Formula, Symmetry, Case, Functional, Remark, Result
a-(Al2O3)0.595(TiO2)0.347(Ta2O5)0.058, -, -, ML-DFT (r2SCAN), a learned potential made the glass, ΔEf -3.08 eV/atom
crystalline NbPtN2 on an a-HfO2 substrate, -, -, ML-DFT (r2SCAN), a learned potential made the glass; this method failed a lab check, gate electrode EWF 4.38 eV
hexagonal magnesium telluride (MgTe), P63/mmc, Al_{Mg} defect, ML-hybrid DFT (HSE06), further charges may be stable, (+/0) defect level above the top of the valence band 1.38 eV
monoclinic FePdCu intermetallic, C2/m, "V_{Fe} (q = 0) defect, Fe-rich", ML-DFT (r2SCAN), -, formation energy 1.26 eV
interface of Ba0.5Ca0.5HfO3 with KNbO3 on BaHf0.25Ti0.75O3(001), -, -, an ML model of a dielectric-dependent hybrid+SOC, this method failed a lab check, conduction band offset of KNbO3 with respect to Ba0.5Ca0.5HfO3 -2.70 eV
orthorhombic lutetium bismuth oxide (Lu3BiO6), Cmmm, Ni_{Lu} defect, ML-DD-RSH-CAM, further charges may be stable, (0/−) defect level above the top of the valence band 0.54 eV
Sb(0001) bonded to B-ended CuAl2-type Mo2B(001), -, -, ML-r2SCAN+rVV10, this method failed a lab check, work of separation W_sep 1.21 J m-2
RbK2P, Fm-3m, P vacancy, ML-r2SCAN+rVV10 with HSE06 band edges, further charges may be stable, (0/−) defect level above the top of the valence band 2.00 eV
amorphous Hf44Zr30Al26 oxide, -, -, ML-r2SCAN+rVV10, a learned potential made the glass, density 6.93 g/cm³
Nb2Se(001) [C2/m] on a C(111) [Fd-3m] substrate, -, -, ML-r2SCAN+rVV10, this method failed a lab check, work of separation W_sep 3.07 J m-2
a-Si0.41Ta0.22Ba0.21Ge0.16O0.872N0.685, -, -, ML-r2SCAN+rVV10, a learned potential made the glass, Young modulus 89 GPa
trigonal calcium silicide (CaSi2), P-3m1, (10-11)-oriented surface, ML-DFT (r2SCAN), -, work function φ 3.75 eV
TiCu/AlGaN2(000-1) stack, -, -, ML-DFT (r2SCAN), -, interfacial energy σ -0.62 J m-2
monoclinic (CH4)8(CS2), C2, N_{C} defect, "an ML model of the study of a defect (r2SCAN+rVV10, against HSE06's band edges)", further charges may be stable, "formation energy of the defect with the Fermi level at mid-gap, under growth conditions that favour it 1.61 eV"
amorphous Y64Ti25Hf11 oxide, -, -, ML-r2SCAN+rVV10, a learned potential made the glass, energy of formation -3.74 eV/atom
cubic Co3Be5 intermetallic, Im-3m, -, ML-DFT (r2SCAN), -, plasma energy ħω_p 5.15 eV